Estimates for ideal, clean interfaces

crystal	method	remark	work of separation [J/m²]
rhombohedral RbTmS₂ (0001) with a hexagonal InN (101̄0) overlayer	ML-r2SCAN+rVV10	-	0.38
tetragonal Ta₂B (101) with a cubic HfRu (100) overlayer	ML-r2SCAN+rVV10	-	5.47
TiO₂ (112) [I4₁/amd] with a hexagonal LaCu₂ (101̄1) overlayer	ML-r2SCAN+rVV10	this method failed a lab check: work of separation	1.32
M-GdNbO₄ (010) with a rhombohedral Ba₂NF (0001) overlayer	ML-r2SCAN+rVV10	-	1.15